# Neural-network predictions for real and hypothetical materials (not simulated directly)

Fe9GaGe2 (space group P63/mmc) | ML-r2SCAN | elastic constant C12 131 GPa
hexagonal RbTlV₂Tc₃Br₃ (space group P6₃/mmc) | ML-r²SCAN+U+rVV10 | elastic constant C12 34 GPa